Learned estimates of DFT results for real and hypothetical materials (not simulated directly).

Ga0.5625Al0.4375As–Mg0.1875Zn0.8125Se heterointerface, strained to Cd0.375Mg0.625S (001) by ML-HSE06 with spin–orbit coupling (remark: this method failed a lab check) => conduction-band offset (Zn0.8125Mg0.1875Se minus Al0.4375Ga0.5625As) -0.28 eV
Cd0.5Zn0.5Se–Ga0.375In0.625As heterointerface, strained to InP (001) by ML-HSE06 with spin–orbit coupling (remark: this method failed a lab check) => conduction-band offset (In0.625Ga0.375As minus Zn0.5Cd0.5Se) -0.34 eV
Ga0.5In0.5Sb–Al0.6875Ga0.3125As0.3125Sb0.6875 heterointerface, strained to GaSb (001) by ML-HSE06 with spin–orbit coupling (remark: this method failed a lab check) => conduction-band offset (Al0.6875Ga0.3125As0.3125Sb0.6875 minus In0.5Ga0.5Sb) 0.41 eV
In0.375Ga0.625N/In0.1875Ga0.8125N on GaN(0001) by ML-HSE06 with spin–orbit coupling (remark: this method failed a lab check) => conduction-band offset (In0.1875Ga0.8125N minus In0.375Ga0.625N) 0.43 eV
Zn0.25Mg0.75S0.4375Te0.5625–In0.0625Al0.25Ga0.6875As0.4375Sb0.5625 heterointerface, strained to InP (001) by ML-HSE06 with spin–orbit coupling (remark: this method failed a lab check) => conduction-band offset (In0.0625Al0.25Ga0.6875As0.4375Sb0.5625 minus Zn0.25Mg0.75S0.4375Te0.5625) -0.35 eV
In0.5Ga0.5As0.875P0.125–Si0.25Ge0.65625Sn0.09375 heterointerface, strained to GaAs0.375Sb0.625 (001) by ML-HSE06 with spin–orbit coupling (remark: this method failed a lab check) => conduction-band offset (Si0.25Ge0.65625Sn0.09375 minus In0.5Ga0.5As0.875P0.125) 0.18 eV
GaSb/InAs0.0625P0.6875Sb0.25 on InAs(001) by ML-HSE06 with spin–orbit coupling (remark: this method failed a lab check) => conduction-band offset (InAs0.0625P0.6875Sb0.25 minus GaSb) -0.55 eV
In0.25Ga0.75Sb/In0.6875Al0.3125As on GaSb(001) by ML-HSE06 with spin–orbit coupling (remark: this method failed a lab check) => conduction-band offset (In0.6875Al0.3125As minus In0.25Ga0.75Sb) -0.41 eV
GaSb0.4375As0.5625–In0.75Al0.25As0.875Sb0.125 heterointerface, strained to In0.5625Ga0.4375As (110) by ML-HSE06 with spin–orbit coupling (remark: this method failed a lab check) => conduction-band offset (In0.75Al0.25As0.875Sb0.125 minus GaAs0.5625Sb0.4375) -0.12 eV
In0.3125Al0.6875As0.25Sb0.75–In0.1875Ga0.8125As0.25Sb0.75 heterointerface, strained to AlAs0.125P0.875 (001) by ML-HSE06 with spin–orbit coupling (remark: this method failed a lab check) => conduction-band offset (In0.1875Ga0.8125As0.25Sb0.75 minus In0.3125Al0.6875As0.25Sb0.75) 0.11 eV
Ga0.9375Al0.0625P–GaP heterointerface, strained to In0.0625Al0.9375P (001) by ML-HSE06 with spin–orbit coupling (remark: this method failed a lab check) => conduction-band offset (GaP minus Al0.0625Ga0.9375P) 0.02 eV
In0.3125Ga0.6875As0.75P0.25–Mg0.0625Zn0.9375Se heterointerface, strained to GaAs (001) by ML-HSE06 with spin–orbit coupling (remark: this method failed a lab check) => conduction-band offset (Zn0.9375Mg0.0625Se minus In0.3125Ga0.6875As0.75P0.25) 0.27 eV